Surrogate-model predictions

| compound | theory | ideal work of separation (W_sep) [J/m²] |
|---|---|---|
| hexagonal Mg(0001) with an orthorhombic TiGe2(010) overlayer | ML-estimated r²SCAN+rVV10 | 1.4 |
| body-centered cubic Nb(100) with a full-Heusler Co2FeAl(100) overlayer | ML-estimated r²SCAN+rVV10 | 4.5 |
| Chevrel-phase Mo3Te4(01-12) with a rhombohedral PtTe(0001) overlayer | ML-estimated r²SCAN+rVV10 | 0.3 |
| hexagonal Hf5Ge3(10-11) with a MAX-phase Zr2InN(10-10) overlayer | ML-estimated r²SCAN+rVV10 | 1.9 |